Q: What does ML-r²SCAN give for SrMgPdSn2 [P4/nmm]?
A: The estimated band gap is 0.00 eV.

Q: What does ML-GGA-PBEsol give for the (110) surface of Ti4ZrAs5 [I4/mmm]?
A: The work function is 4.08 eV.

Q: What does ML-r2SCAN+rVV10 give for C12H9ClN4OBr [P-1]?
A: The estimated band gap is 1.98 eV.

Q: What does ML-r2SCAN+rVV10 give for the (011) YBaKS3 surface [C2/m]?
A: The E_vac − E_VBM is 4.59 eV.

Task: estimate the ML-r²SCAN result for WHf4N6 [Cmcm].
Answer: bulk elastic modulus 270 GPa

Q: What does ML-r2SCAN+rVV10 give for Fm-3m MgS (100) on top of I-42d CuGaS2 (103) (remark: this method failed a lab check)?
A: The work of separation W_sep is 0.57 J/m².

Task: estimate the ML-r²SCAN result for amorphous Mo51Ni36B13 (remark: a learned potential made the glass; the modulus is about 15% above a fully relaxed glass's).
Answer: elastic modulus 176 GPa

Task: estimate the ML-r2SCAN+rVV10 result for PbGa2Se2S2 [Cccm] (remark: without LO-TO splitting).
Answer: top zone-centre optical mode 368 cm^-1

Task: estimate the ML-r2SCAN+rVV10 result for the (110) In2AsN surface [I-42d].
Answer: work function 4.82 eV

Q: What does ML-r2SCAN+rVV10 give for BaHCl [P-3m1]?
A: The hole effective mass mh* is 1.92 m_e.

Q: What does ML-r2SCAN+rVV10 give for amorphous Si0.85B0.07Al0.08O0.963N0.642 (remark: a learned potential made the glass)?
A: The ρ is 2.61 g cm⁻³.

Task: estimate the ML-r²SCAN result for ZrHfGe2 [R-3m].
Answer: bulk elastic modulus 119 GPa